At the ML-r²SCAN with HSE06 band edges level, OsB2/Si(110) (remark: this method failed a lab check) shows an electron barrier of 0.6 eV.
According to ML-r²SCAN+rVV10, triclinic SnGeSeS in No. 2 has an estimated band gap of 1.0 eV.
According to ML-HSE06, N on Se's site in CdZn4Se5 in I-4m2 (remark: further charges may be stable) has a transition level above valence band (0/-1) of 0.1 eV.
According to ML-r2SCAN, the (111) surface of Ca3Cu2Ge4 in C2/m has a surface energy of 0.9 J/m2.
At the ML-r2SCAN level, a neutral N vacancy in Ta3Mn3Zn4N7 in Cm (N-rich) shows a defect formation energy of 1.4 eV.
At the ML-r2SCAN level, tetragonal BeV2O6 (101) in No. 96 shows a surface energy of 0.5 J/m2.
At the ML-r2SCAN level, amorphous Ta95Nb3Ba2 oxide (remark: a learned potential made the glass) shows a static dielectric constant of 20.
At the ML-r2SCAN level, amorphous S31Si42Se27 (remark: a learned potential made the glass) shows a static dielectric constant of 6.4.
At the ML-r²SCAN, quasi-harmonic to first order level, tetragonal KAl5Hg4Te12 in No. 121 shows a mean linear thermal expansion at 300 K by r2SCAN of 10 10⁻⁶/K.
According to ML-r²SCAN+rVV10, rhombohedral ZnGe(BO3)2 in No. 166 has an estimated band gap of 4.1 eV.
At the ML-r²SCAN+rVV10 level, monoclinic K2PdUS4 in No. 10 shows a hole mass of 1.9 m_e.
At the ML-HSE06 level, F on S's site in Cd3Te2S in Pn-3 (remark: further charges may be stable) shows a transition level above valence band (+1/0) of 1.4 eV.